Estimates for ideal, clean interfaces

{"formula": "TiN (100) [Fm-3m] on a TaN (11-20) [P-6m2] substrate", "xc": "ML-estimated r²SCAN+rVV10", "W_sep [J m⁻²]": 3.4}
{"formula": "W (110) [Im-3m] on a MgF2 (100) [P42/mnm] substrate", "xc": "ML-estimated r²SCAN+rVV10", "remark": "this method failed a lab check: work of separation", "W_sep [J m⁻²]": 0.8}
{"formula": "Ti5Si3 (0001) [P63/mcm] on a Sb (0001) [R-3m] substrate", "xc": "ML-estimated r²SCAN+rVV10", "W_sep [J m⁻²]": 2.2}
{"formula": "P63/mmc Co(10-10) on P4/mbm Hf3Ge2(110)", "xc": "ML-estimated r²SCAN+rVV10", "W_sep [J m⁻²]": 4.1}
{"formula": "Pm-3m ScPt3(100) on Fm-3m Ca(110)", "xc": "ML-estimated r²SCAN+rVV10", "W_sep [J m⁻²]": 3.3}
{"formula": "MoP (10-11) [P-6m2] on a BaAg2 (011) [Imma] substrate", "xc": "ML-estimated r²SCAN+rVV10", "W_sep [J m⁻²]": 1.7}
{"formula": "Mo5Si3 (100) [I4/mcm] on a HoTe (100) [Fm-3m] substrate", "xc": "ML-estimated r²SCAN+rVV10", "W_sep [J m⁻²]": 2.2}
{"formula": "Ta5B6 (010) [Cmmm] on a CuAu3 (110) [Pm-3m] substrate", "xc": "ML-estimated r²SCAN+rVV10", "W_sep [J m⁻²]": 3.3}
{"formula": "Ce (001) on a tungsten carbide-structured TaN (10−10) substrate", "xc": "ML-estimated r²SCAN+rVV10", "remark": "this method has passed no lab check, and failed one on pairs that react", "W_sep [J m⁻²]": 3}
{"formula": "ZnCN2 (110) [I-42d] on a RuAs2 (001) [Pnnm] substrate", "xc": "ML-estimated r²SCAN+rVV10", "W_sep [J m⁻²]": 0.9}
{"formula": "4H SiC (11-20) on a BaSnF6 (10-10) [R-3] substrate", "xc": "ML-estimated r²SCAN+rVV10", "W_sep [J m⁻²]": 2.1}
{"formula": "Sn (100) [I41/amd] on a Co3O4 (111) [Fd-3m] substrate", "xc": "ML-estimated r²SCAN+rVV10", "remark": "this method failed a lab check: work of separation", "W_sep [J m⁻²]": 2.1}